# Machine-learning estimates for materials that may not exist

ML-r²SCAN run on Ba3Pd2Al9(601) slab in Immm, No. 71 finished: workfunction = 3.16 eV